ML estimates for known or invented materials (not calculations)

| formula | symmetry | system | method | remark | (0/+) level relative to the valence band maximum [eV] |
|---|---|---|---|---|---|
| cubic Pa3 Rh3 Sb4 | I-43d, No. 220 | hydrogen interstitial defect | ML-r²SCAN with HSE06 band edges | further charges may be stable | 0.63 |
| tetragonal YAsO4 (yttrium arsenate) | I41/amd, No. 141 | missing oxygen atom | ML-DD-RSH-CAM | further charges may be stable | 3.26 |
| orthorhombic SrSnO3 (strontium stannate) | Pnma, No. 62 | promethium-on-strontium substitution | ML-DD-RSH-CAM | further charges may be stable; 4f levels left out | 4.78 |
| monoclinic S3 Se12 Si2 W6 | Pc, No. 7 | hydrogen interstitial defect | ML-DD-RSH-CAM | further charges may be stable | 1.11 |
| triclinic Bi1 H1 O12 P4 | P-1, No. 2 | missing bismuth atom | ML-r²SCAN with HSE06 band edges | further charges may be stable | 1.43 |
| tetragonal CuAlSe2 (copper aluminum diselenide) | P-4m2, No. 115 | nickel-on-copper substitution | ML-DFT-HSE06 | further charges may be stable | 0.54 |
| Cu3NbTe4 | P-42m | interstitial H | ML-r²SCAN+rVV10 with HSE06 band edges | further charges may be stable | 0.51 |
| monoclinic B4C (boron carbide) | Cm, No. 8 | aluminum-on-carbon substitution | ML-DFT-HSE06 | further charges may be stable | 1.59 |
| tetragonal HfO2 (hafnium oxide) | P42/mnm, No. 136 | niobium-on-hafnium substitution | ML-DFT-r2SCAN | further charges may be stable | 3.60 |
| CaSb2O6 | P-31m | interstitial H | ML-DD-RSH-CAM | further charges may be stable | 6.14 |
| monoclinic Hf1 O6 Si2 | C2/c, No. 15 | oxygen self-interstitial | ML-r²SCAN with HSE06 band edges | further charges may be stable | 1.33 |
| monoclinic Al2 As4 Sr3 | C2/c, No. 15 | silicon-on-aluminum substitution | ML-r²SCAN+rVV10 with HSE06 band edges | further charges may be stable | 1.46 |
| BaAgAsO4 | Cmcm | Ba on Ag's site | ML-DD-RSH-CAM | further charges may be stable | 4.81 |
| BePdO3 | R3c | interstitial Be | ML-DFT-HSE06 | further charges may be stable | 1.86 |
| HfS2 | P-3m1 | Nb on Hf's site | ML-DFT-HSE06 | further charges may be stable | 0.97 |
| monoclinic ZrO2 (zirconia) | P21/c, No. 14 | niobium-on-zirconium substitution | ML-r²SCAN with HSE06 band edges | further charges may be stable | 3.73 |
| monoclinic Gd1 Ir1 O4 | P2/c, No. 13 | iridium self-interstitial | ML-r²SCAN with HSE06 band edges | further charges may be stable | 1.29 |
| orthorhombic Ba3 Ca1 Si2 | Ibam, No. 72 | lanthanum-on-calcium substitution | ML-r²SCAN with HSE06 band edges | further charges may be stable | 0.32 |
| orthorhombic As1 Mg2 N3 | Cmc21, No. 36 | aluminum-on-magnesium substitution | ML-r²SCAN with HSE06 band edges | further charges may be stable | 3.64 |
| orthorhombic Al1 Ca3 P3 | Pnma, No. 62 | oxygen-on-phosphorus substitution | ML-r²SCAN with HSE06 band edges | further charges may be stable | 1.53 |
| Hg4MgSe5 | I-4 | Br on Se's site | ML-DFT-HSE06 | further charges may be stable | 0.54 |
| orthorhombic Al1 Ga1 Se5 Sr2 | Cmc21, No. 36 | lanthanum-on-strontium substitution | ML-DD-RSH-CAM | further charges may be stable | 2.69 |
| Ba3IrO6 | C2/m | V on Ir's site | ML-DFT-HSE06 | further charges may be stable | 0.63 |
| zinc silicate-II | - | boron-on-silicon substitution | ML-r²SCAN with HSE06 band edges | further charges may be stable | 0.84 |
| monoclinic Er1 Mo2 O9 Sb1 | C2/c, No. 15 | tungsten-on-antimony substitution | ML-DFT-HSE06 | further charges may be stable; 4f levels left out | 2.98 |
| trigonal Cs1 O8 S2 Y1 | P-3, No. 147 | missing oxygen atom | ML-DFT-HSE06 | further charges may be stable | 1.93 |
| monoclinic Ca2 N3 V1 | C2/c, No. 15 | oxygen-on-nitrogen substitution | ML-DFT-HSE06 | further charges may be stable | 2.02 |
| monoclinic PdSeO4 (palladium selenate) | C2/c, No. 15 | nitrogen-on-oxygen substitution | ML-DFT-HSE06 | further charges may be stable | 0.60 |
| Ba2CaB2As4 | C2/m | As vacancy | ML-r²SCAN+rVV10 with HSE06 band edges | further charges may be stable | 0.90 |
| perovskite GdVO3 | - | hydrogen-on-oxygen substitution | ML-r²SCAN with HSE06 band edges | further charges may be stable | 1.64 |
| rhombohedral Al1 Cd1 Sb1 Se1 | R3m, No. 160 | aluminum self-interstitial | ML-DFT-HSE06 | further charges may be stable | 1.35 |
| monoclinic Fe1 S4 Zr2 | Cm, No. 8 | praseodymium-on-iron substitution | ML-DFT-HSE06 | further charges may be stable; 4f levels left out | 0.59 |